## amorphous Ni55Co30Ta15
ML-r2SCAN results
remark: a learned potential made the glass
ΔEf: -0.01 eV/atom

## ordered Al0.44In0.56Sb0.6As0.4 (P321, No. 150)
ML-r2SCAN+rVV10 results
predicted E_gap: 0.60 eV

## TaNi12CuZn2 (I4/mmm, No. 139), (105) face
ML-r2SCAN results
surface energy per unit area: 2.23 J m-2

## a-Si0.44Al0.37Ti0.19O1.815
ML-r2SCAN+rVV10 results
remark: a learned potential made the glass
mass density ρm: 2.76 g/cc

## amorphous SiO2/HfO2 interface modified by an oxide layer of 50 at.% Ce and 50 at.% Y on a cation basis
ML-r2SCAN results
remark: a learned potential made the glass; this method failed a lab check; the HfO2 is largely crystalline
Vth change: -0.450 V

## CsAlSe2 (C2/c)
ML-HSE06 results
predicted E_gap: 3.85 eV

## P63/mmc Al5C3N(0001) on R-3c Al2O3(0001)
ML-r2SCAN+rVV10 results
remark: this method failed a lab check
work of separation per unit area: 1.47 J m-2

## bilayer ThSe3
ML-r2SCAN+rVV10 results
remark: this method failed a lab check
separation energy per unit area: 0.277 J m-2